These calculated values have been blurred a little, so none is exact

Crystal & Symmetry & Case & Functional & Migration barrier E$_{m}$ in the [1 1 0] direction [eV] \\
\hline
germanium dioxide (GeO$_{2}$) & No. 136 & zirconium–vacancy pair moving on the germanium sublattice, rutile, 4- charge state & approximate hybrid DFT (HSE06) & 3 \\